Estimates, from a fitted model

# ML-estimated volume per atom [Å³]; ML-estimated linear thermal expansion coefficient [10⁻⁶/K]
B6H3BrO10 | 10.46 20
ZnLa2S4 | 23.2 13
V2PAuO9 | 14.00 13
RhMg3LaO6 | 11.32 12
V4Na2S7 | 17.98 17
Si5H6C4N2F10 | 12.98 24
ScSiPt | 16.27 11
Sr0.9Ba0.1Cu2Sb2 | 22.6 18
Zr2InSbPd2 (I-42d) | 20.8 9
Tl2Be13ZrTb2 | 12.99 11
LiHgPSe4 | 24.7 14
Au2Co3Yb (P6/mmm) | 15.76 13
Y2Sn5Pd3 (Cmc21) | 21.5 14
Ba3GeCl2 | 36.5 22
ScCl2.94F0.06 | 26.3 20
KLiMoO4 (lithium potassium molybdate) (Cc) | 16.50 29
W10Eu6O39 | 14.01 7.2
FeCuMn2O3Se (P4/nmm) | 13.23 11
RbSi2BH2O7 (P21) | 12.04 18
NaGaMo2O8 | 14.33 16
MgP2 | 22.4 4.2
OsMg2NaO6 | 10.86 13
Cs7Co3Br13 | 38.1 32
PSe2NF10 | 15.21 31